Predictions of a model fitted to DFT (not simulated directly)

According to ML-r2SCAN+rVV10, ZnS(110) [F-43m]/Sr3P2O8(0001) [R-3m] (remark: this method failed a lab check) has an interfacial work of separation of 0.34 J/m².
According to ML-hybrid DFT (HSE06), Hf8O13S3 (space group P1, No. 1) has a predicted bandgap of 3.62 eV.
According to ML-DFT (r2SCAN), a (131) slab of Cu2TaTm2FrO7 (space group Cmcm, No. 63) (remark: 4f levels left out) has a valence band maximum below the vacuum level of 3.96 eV.
According to ML-DFT (r2SCAN), Co3Cu3Al2 (space group Pmmm) has a bulk modulus B_0 of 163 GPa.
At the ML-r2SCAN+rVV10 with HSE06 band edges level, BaNb2O6(010) [C222_1] covered by Sr3V2O8(01-12) [R-3m] shows a barrier height for holes going from Sr3V2O8 to BaNb2O6 of 0.05 eV.
According to ML-DFT (r2SCAN), a neutral neodymium-site vacancy in CrNdS3 (space group Pnma, No. 62) (neodymium chemical potential at its upper limit) has a defect formation enthalpy ΔH_f of 7.40 eV.
According to ML-r2SCAN+rVV10, AlGaTe5 (space group I-4, No. 82) has a hole effective mass m_h* of 0.60 m₀.
According to ML-r2SCAN+rVV10, amorphous Se55La18Ge14Zr13 oxide (remark: a learned potential made the glass) has an energy of formation ΔE_f of -1.98 eV per atom.